Machine-learning estimates, not calculations

compound & case & theory & result \\
\hline
zinc-blende ZnS & Ge_i, q = 0 & ML-estimated r2SCAN & rate-limiting migration barrier 0.79 eV \\
silicon & interstitial Se in charge state 0 & estimated r2SCAN & diffusion barrier 1.35 eV \\